formula, symmetry, system, functional, energy of formation [eV]
monoclinic Bi₃In₅S₁₂, "C2/m, No. 12", "neutral sulfur monovacancy, S-rich conditions", ML-r²SCAN, 1.77
tetragonal Tb₂AsTe₃, "P-4m2, No. 115", "neutral tellurium monovacancy, Te-rich conditions", ML-r2SCAN+rVV10, 0.86
cubic Zn₃Ni, "Pm-3n, No. 223", "neutral nickel monovacancy, Ni-rich conditions", ML-r²SCAN, 1.05
triclinic BaNi₇B₁₄C₂, "P1, No. 1", "neutral nickel monovacancy, Ni-rich conditions", ML-r²SCAN, 1.94
orthorhombic NaAmV₁₂Ni₁₆O₄₀, "Pmc2₁, No. 26", "neutral oxygen monovacancy, O-rich conditions", ML-r²SCAN, 4.00
orthorhombic LaThRu₂, "Pmmn, No. 59", "neutral lanthanum monovacancy, La-rich conditions", ML-r²SCAN, 2.81
tetragonal YMnFeO₄, "P4₁22, No. 91", "neutral manganese monovacancy, Mn-rich conditions", ML-r²SCAN, 3.34
Y2CdS4, I-4m2, "neutral S vacancy, S-rich", ML-HSE06, 3.10
NaTiMn2O6, C2/c, "neutral O vacancy, O-rich", ML-r²SCAN, 2.61
tetragonal Na₂PbTa₂O₇, "I4/mmm, No. 139", "neutral oxygen monovacancy, O-rich conditions", ML-r²SCAN, 5.40
trigonal Zn₂InSb₂, "P-3m1, No. 164", "neutral antimony monovacancy, Sb-rich conditions", ML-r2SCAN+rVV10, 0.98
rhombohedral ordered Zr₀.₇₅Ti₀.₂₅N, "R-3m, No. 166", "neutral nitrogen monovacancy, N-rich conditions", ML-r²SCAN, 3.27
trigonal Al₂Ni₂Bi₆Se₇S₇, "P-3m1, No. 164", "neutral aluminum monovacancy, Al-rich conditions", ML-r²SCAN, 4.29
Nd3NbO7, Cmcm, "neutral Nd vacancy, Nd-rich", ML-r²SCAN, 12.26
triclinic TmAl₃O₆, "P-1, No. 2", "neutral aluminum monovacancy, Al-rich conditions", ML-r²SCAN, 12.21
monoclinic LiInGe₂O₆, "C2/c, No. 15", "neutral oxygen monovacancy, O-rich conditions", ML-r²SCAN, 3.51
orthorhombic Na₄As₃, "Cmcm, No. 63", "neutral sodium monovacancy, Na-rich conditions", ML-r2SCAN+rVV10, 1.33
rhombohedral Cr₃₆N₁₉, "R-3m, No. 166", "neutral nitrogen monovacancy, N-rich conditions", ML-r²SCAN, 1.24
tetragonal SrZr₂Rh₃, "P4/mmm, No. 123", "neutral rhodium monovacancy, Rh-rich conditions", ML-r²SCAN, 1.76
orthorhombic BiGaS₃, "Pna2₁, No. 33", "neutral sulfur monovacancy, S-rich conditions", ML-r²SCAN, 2.11
NdPu2Mg12Ag3, Cmm2, "neutral Mg vacancy, Mg-rich", ML-r²SCAN, 1.01
LuCuSe2, P3m1, "neutral Se vacancy, Se-rich", ML-r2SCAN+rVV10, 3.45
tetragonal Ga₂Si₇Ag₁₈S₁₆, "I4₁22, No. 98", "neutral sulfur monovacancy, S-rich conditions", ML-r²SCAN, 1.89
Zn2ZrO4, P4122, "neutral O vacancy, O-rich", ML-r²SCAN, 4.94